Estimated by a model fitted to DFT

Calculations on Fm-3m CoSi2(110) on Fdd2 Ag2O3(110) with ML-estimated r2SCAN+rVV10 (remark: this method failed a lab check: work of separation) yield a work of separation W_sep of 4.9 J m-2. With ML-estimated r2SCAN+rVV10, we obtain for CuTe(001) on top of GaP(111)A (remark: this method failed a lab check: work of separation) a work of separation W_sep of 0.4 J m-2. With ML-estimated r2SCAN+rVV10, we obtain for R-3m SrZrN2(10-14) on I41/a CaWO4(112) a work of separation W_sep of 1 J m-2. Calculations on Fm-3m CoSi2(110) on Cmcm ScGe(010) with ML-estimated r2SCAN+rVV10 yield a work of separation W_sep of 2.4 J m-2.